| Crystal | Symmetry | Theory | Electron band mass [m0] |
|---|---|---|---|
| InIrCl6 | C2/c | ML-r2SCAN+rVV10 | 3.0 |
| hexagonal strontium oxide chloride | P63mc, #186 | ML-r2SCAN+rVV10 | 0.44 |
| orthorhombic VTiMg14O16 | Pmmm, #47 | ML-r2SCAN+U | 0.38 |
| monoclinic Zn2CdK2O4 | C2/m, #12 | ML-DFT (r2SCAN) | 0.34 |
| tetragonal Ca4As2O | I4/mmm, #139 | ML-r2SCAN+rVV10 | 0.34 |
| triclinic C16H4N4Cl4 | P-1, #2 | ML-r2SCAN+rVV10 | 2.8 |
| monoclinic NbLiOBr4 | C2, #5 | ML-r2SCAN+rVV10 | 2.20 |
| monoclinic YCeNa2Te2Se2 | P2/m, #10 | ML-DFT (r2SCAN) | 2.33 |
| orthorhombic C4H4BrN3 | Cmce, #64 | ML-r2SCAN+rVV10 | 3.9 |
| orthorhombic Mg3Na2SiAs4 | C222, #21 | ML-r2SCAN+rVV10 | 0.41 |
| monoclinic ScGeNbO6 | P21/c, #14 | ML-DFT (r2SCAN) | 2.12 |
| monoclinic C3H12Ag2Cl2N6S3 | P2/c, #13 | ML-r2SCAN+rVV10 | 1.24 |